Within ML-HSE06, InLiMgSe₃ (Cm, no. 8) is found to have an ε_∞ of 4.87.
K3Tl3SrI8 (R-3m) was studied in ML-r2SCAN, where its electronic part of the relative permittivity at the r²SCAN level equals 3.50.
Within ML-r2SCAN, cadmium telluride (CdTe) (Pa3̄, no. 205) is found to have an electronic part of the relative permittivity at the r²SCAN level of 9.5.
AlInTe₂ (R3m, no. 160) was studied in ML-r2SCAN, where its electronic part of the relative permittivity at the r²SCAN level equals 8.01.
Within ML-r2SCAN, Cd₂GeSe₄ (P4₂mc, no. 105) is found to have an electronic part of the relative permittivity at the r²SCAN level of 6.30.
Within ML-r2SCAN, BaO₈P₂Sn (P3̄, no. 147) is found to have an electronic part of the relative permittivity at the r²SCAN level of 2.82.
Within ML-r2SCAN, CaHf₈O₁₇ (R3, no. 146) is found to have an electronic part of the relative permittivity at the r²SCAN level of 4.44.
AgNb3O8 (Cm) was studied in ML-r2SCAN, where its electronic part of the relative permittivity at the r²SCAN level equals 5.17.
Within ML-HSE06, thallium fluoride (TlF) (Pbcm, no. 57) is found to have an ε_∞ of 4.20.
KN₃O₁₁U (C2/c, no. 15) was studied in ML-r2SCAN and PBEsol+U, where its ε_∞ equals 2.62.
Sr4CdSiAg2Te4Se3 (I-42m) was studied in ML-r2SCAN, where its electronic part of the relative permittivity at the r²SCAN level equals 7.39.
Within ML-r2SCAN, Sc3NbAl3HO11 (P-4m2) is found to have an electronic part of the relative permittivity at the r²SCAN level of 4.09.